{"formula": "non-crystalline Hf15.2La12Ti8.1O64.7", "xc": "ML-r²SCAN+rVV10", "remark": "a learned potential made the glass", "density ρ [g/cm3]": 7.10}
{"formula": "non-crystalline Nb15.2Al9.4Ti7.8O67.6", "xc": "ML-r²SCAN+rVV10", "remark": "a learned potential made the glass", "density ρ [g/cm3]": 4.07}
{"formula": "amorphous Sb27Ag8S45Te20", "xc": "ML-r²SCAN+rVV10", "remark": "a learned potential made the glass", "density ρ [g/cm3]": 4.80}
{"formula": "amorphous Si74Ni20Sr6 oxide", "xc": "ML-r²SCAN+rVV10", "remark": "a learned potential made the glass", "density ρ [g/cm3]": 2.71}
{"formula": "amorphous Ge59Sb14Se27", "xc": "ML-r²SCAN+rVV10", "remark": "a learned potential made the glass", "density ρ [g/cm3]": 5.17}
{"formula": "non-crystalline Ca21.1B11Ti10.1O57.8", "xc": "ML-r²SCAN+rVV10", "remark": "a learned potential made the glass", "density ρ [g/cm3]": 3.05}
{"formula": "amorphous Ge8Ag3Se62In27", "xc": "ML-r²SCAN+rVV10", "remark": "a learned potential made the glass", "density ρ [g/cm3]": 5.34}
{"formula": "non-crystalline La19.4Si12.1Zr8.9O36.3N23.2", "xc": "ML-r²SCAN+rVV10", "remark": "a learned potential made the glass", "density ρ [g/cm3]": 5.34}
{"formula": "non-crystalline Al31.2Si10.9O36.5N21.4", "xc": "ML-r²SCAN+rVV10", "remark": "a learned potential made the glass", "density ρ [g/cm3]": 3.04}
{"formula": "non-crystalline Si28.3Zr5O66.7", "xc": "ML-r²SCAN+rVV10", "remark": "a learned potential made the glass", "density ρ [g/cm3]": 2.59}
{"formula": "amorphous Al74Mo26 oxide", "xc": "ML-r²SCAN+rVV10", "remark": "a learned potential made the glass", "density ρ [g/cm3]": 4.07}
{"formula": "amorphous Sb44Se42S14", "xc": "ML-r²SCAN+rVV10", "remark": "a learned potential made the glass", "density ρ [g/cm3]": 5.04}
{"formula": "amorphous Ta50Al45Ti5 oxide", "xc": "ML-r²SCAN+rVV10", "remark": "a learned potential made the glass", "density ρ [g/cm3]": 5.97}
{"formula": "amorphous Zr59Pb24Sr17 oxide", "xc": "ML-r²SCAN+rVV10", "remark": "a learned potential made the glass", "density ρ [g/cm3]": 6.00}
{"formula": "non-crystalline Zr21.4Zn8.6Ta2.9Hf2.9O64.3", "xc": "ML-r²SCAN+rVV10", "remark": "a learned potential made the glass", "density ρ [g/cm3]": 6.20}
{"formula": "non-crystalline Si22.6B17.8O35.2N24.4", "xc": "ML-r²SCAN+rVV10", "remark": "a learned potential made the glass", "density ρ [g/cm3]": 2.29}